Machine-learning estimates, not calculations

Within ML-predicted r2SCAN+rVV10, ZrSi₂(021) (Cmcm) on top of Tb(101̄1) (P6₃/mmc) is found to have a work of separation of 3 J/m².

Within ML-predicted r2SCAN+rVV10, TiB₂(101̄2) (P6/mmm) on top of RhSi(110) (P2₁3) is found to have a work of separation of 3.59 J/m².

Within ML-predicted r2SCAN+rVV10, MoS₂(0001) (P6₃/mmc) on top of La₂Pd₂O₅(110) (P4₂/m) is found to have a work of separation of 0.64 J/m².

Within ML-predicted r2SCAN+rVV10, Cr₃Si(111) (Pm3̄n) on top of RbCl(100) (Fm3̄m) (remark: this method failed a lab check: work of separation) is found to have a work of separation of 0.58 J/m².

Within ML-predicted r2SCAN+rVV10, Y₅Ge₃(0001) (P6₃/mcm) on top of Ni₃Ge(111) (Pm3̄m) is found to have a work of separation of 2.77 J/m².

CsAu(110) (Pm3̄m) on top of SiC(110) (F4̄3m) was studied in ML-predicted r2SCAN+rVV10, where its work of separation equals 1.16 J/m².

Mg₂Si(110) (Fm3̄m) on top of OsSb₂(010) (Pnnm) was studied in ML-predicted r2SCAN+rVV10, where its work of separation equals 1.35 J/m².

Within ML-predicted r2SCAN+rVV10, ScVO₄(100) (I4₁/amd) on top of HfSiO₄(100) (I4₁/amd) is found to have a work of separation of 2.09 J/m².

CoSn₂(110) (I4/mcm) on top of CuInTe₂(110) (I4̄2d) was studied in ML-predicted r2SCAN+rVV10 (remark: this method failed a lab check: work of separation), where its work of separation equals 0.76 J/m².

Within ML-predicted r2SCAN+rVV10, NiGe(001) (Pnma) on top of Ag₂BaSnS₄(010) (I222) (remark: this method failed a lab check: work of separation) is found to have a work of separation of 0.88 J/m².

Within ML-predicted r2SCAN+rVV10, P-62m Pd2Si(10-10) on C2/m CuAl(11-2) is found to have a work of separation of 3.15 J/m².

Within ML-predicted r2SCAN+rVV10, Hf(0001) (P6₃/mmc) on top of W₅Si₃(110) (I4/mcm) is found to have a work of separation of 4.42 J/m².

Fddd RuAl2(001) on Fm-3m HoN(100) was studied in ML-predicted r2SCAN+rVV10, where its work of separation equals 1.79 J/m².

TiAl(110) (P4/mmm) on top of Rh(100) (Fm3̄m) was studied in ML-predicted r2SCAN+rVV10, where its work of separation equals 5.27 J/m².

Within ML-predicted r2SCAN+rVV10, P63/mmc Ti2AlN(0001) on P63/m Si3N4(10-10) (remark: this method failed a lab check: work of separation) is found to have a work of separation of 4.11 J/m².

Within ML-predicted r2SCAN+rVV10, Pnma SrRuO3(100) on Fm-3m Au(111) is found to have a work of separation of 1.12 J/m².

P4/mmm BaNb4O6(001) on Cmcm Zr3AlN(001) was studied in ML-predicted r2SCAN+rVV10, where its work of separation equals 2.15 J/m².

Within ML-predicted r2SCAN+rVV10, TaNi₂(001) (I4/mmm) on top of TaB(001) (Cmcm) is found to have a work of separation of 5.33 J/m².

Within ML-predicted r2SCAN+rVV10, P6222 NbSi2(10-10) on Pna21 BiInO3(100) (remark: this method failed a lab check: work of separation) is found to have a work of separation of 2.17 J/m².

LiF(100) (Fm3̄m) on top of CoAl₂O₄(110) (Fd3̄m) was studied in ML-predicted r2SCAN+rVV10, where its work of separation equals 0.73 J/m².

Within ML-predicted r2SCAN+rVV10, In(101) on Sr2TiO4(001) (K2NiF4 structure) (remark: this method failed a lab check: a work of adhesion's change between two substrates) is found to have a work of separation of 0.72 J/m².

Pnma Sr3SiO(100) on Pbam Pb3O4(100) was studied in ML-predicted r2SCAN+rVV10, where its work of separation equals 1.64 J/m².

Within ML-predicted r2SCAN+rVV10, Ba₂ZnN₂(101) (I4/mmm) on top of GdTaO₄(010) (P2/c) is found to have a work of separation of 0.45 J/m².

BaSi₂O₅(100) (Pnma) on top of Li₃Sb(111) (Fm3̄m) was studied in ML-predicted r2SCAN+rVV10, where its work of separation equals 0.92 J/m².

Within ML-predicted r2SCAN+rVV10, R-3m Bi3Se4(0001) on C2/m NbAs2(20-1) is found to have a work of separation of 0.74 J/m².

Within ML-predicted r2SCAN+rVV10, ZrMo₂(110) (Fd3̄m) on top of Ca₃SiO(001) (Pnma) (remark: this method failed a lab check: work of separation) is found to have a work of separation of 1.72 J/m².

Within ML-predicted r2SCAN+rVV10, P3121 BaZnO2(01-12) on P63/mmc InGaO3(11-20) is found to have a work of separation of 1.78 J/m².

Within ML-predicted r2SCAN+rVV10, Ta₂GaC(0001) (P6₃/mmc) on top of Pd₂Si(0001) (P6̄2m) is found to have a work of separation of 4.59 J/m².

Within ML-predicted r2SCAN+rVV10, LiPd(101̄0) (P6̄m2) on top of Pd₃B(001) (Pnma) is found to have a work of separation of 2.94 J/m².

the BaO-terminated BaTiO₃(001)/Sr(111) interface was studied in ML-predicted r2SCAN+rVV10 (remark: this method failed a lab check: a work of adhesion's change between two substrates), where its work of separation equals 0.44 J/m².

Within ML-predicted r2SCAN+rVV10, Ca₂Si(100) (Pnma) on top of CaO₂(001) (I4/mmm) is found to have a work of separation of 2.78 J/m².

Cu₂ZnSnS₄(001) (I4̄) on top of GaAs(100) (F4̄3m) was studied in ML-predicted r2SCAN+rVV10, where its work of separation equals 2.43 J/m².